Estimated by a model fitted to DFT

HfO2 (space group Pca21), As on Hf's site next to F on O's site / ML-estimated HSE06 / E_b (isolated defects minus complex) for (As_Hf-F_O)•• formed from As_Hf• + F_O• 0.16 eV
wurtzite GaN (space group P63mc), interstitial Fe next to interstitial vanadium (V, which isn't a vacancy) / ML-predicted HSE06 / E_b (isolated defects minus complex) for (Feᵢ-vanadiumᵢ)•••• formed from Feᵢ• + vanadiumᵢ••• -1.09 eV